Estimated by a model fitted to DFT

{"formula": "P-3m1 TiSe2(0001) deposited on Fdd2 Ag2O3(010)", "xc": "ML-r2SCAN+rVV10", "remark": "this method failed a lab check: work of separation", "work of separation [J/m^2]": 0.8}
{"formula": "I4/mmm In(101) on R-3m CuCrO2(01-12)", "xc": "ML-r2SCAN+rVV10", "remark": "this method failed a lab check: work of separation", "work of separation [J/m^2]": 0.8}
{"formula": "Pnma Fe3C(110) deposited on P6_3/mmc Mg(10-10)", "xc": "ML-r2SCAN+rVV10", "work of separation [J/m^2]": 1.9}
{"formula": "Fd-3m Bi2Ru2O7(100) deposited on Pna2_1 MgSiN2(010)", "xc": "ML-r2SCAN+rVV10", "remark": "this method failed a lab check: work of separation", "work of separation [J/m^2]": 2.3}
{"formula": "Fm-3m Ca(111) deposited on I4_1/a CaMoO4(101)", "xc": "ML-r2SCAN+rVV10", "remark": "this method failed a lab check: work of separation", "work of separation [J/m^2]": 1.4}
{"formula": "Pnma SrSnO3(001) deposited on Fm-3m Na2S(110)", "xc": "ML-r2SCAN+rVV10", "work of separation [J/m^2]": 0.9}
{"formula": "P-3m1 HfS2(0001) deposited on R-3 SbI3(0001)", "xc": "ML-r2SCAN+rVV10", "work of separation [J/m^2]": 0.2}
{"formula": "Fm-3m Rh(110) deposited on R-3m RbTmO2(10-14)", "xc": "ML-r2SCAN+rVV10", "remark": "this method failed a lab check: work of separation", "work of separation [J/m^2]": 1.6}
{"formula": "P6_3/m Ca5P3O12F(11-20) deposited on I4/mmm Bi2O2Se(112)", "xc": "ML-r2SCAN+rVV10", "work of separation [J/m^2]": 0.8}
{"formula": "Pmn2_1 TaIrTe4(001) deposited on Pm-3n Nb3Ge(111)", "xc": "ML-r2SCAN+rVV10", "work of separation [J/m^2]": 1.8}
{"formula": "film of Li(110) on rock salt-structured VC(001)", "xc": "ML-r2SCAN+rVV10", "remark": "this method has passed no lab check, and failed one on pairs that react", "work of separation [J/m^2]": 2}
{"formula": "F-43m ZnSe(110) deposited on P-3m1 Ba3MgNb2O9(0001)", "xc": "ML-r2SCAN+rVV10", "work of separation [J/m^2]": 0.5}
{"formula": "R-3m PtCoO2(0001) on Pm-3m Sc3InN(110)", "xc": "ML-r2SCAN+rVV10", "work of separation [J/m^2]": 5}
{"formula": "R-3m HgIn(10-14) deposited on P-3m1 SrZn2P2(0001)", "xc": "ML-r2SCAN+rVV10", "remark": "this method failed a lab check: work of separation", "work of separation [J/m^2]": 0.9}
{"formula": "C2/c Cu6Sn5(001) on P4/mmm K2PtCl4(201)", "xc": "ML-r2SCAN+rVV10", "remark": "this method failed a lab check: work of separation", "work of separation [J/m^2]": 0.4}
{"formula": "R-3m Ti5Al2C3(0001) on Fm-3m Pd(100)", "xc": "ML-r2SCAN+rVV10", "work of separation [J/m^2]": 5.5}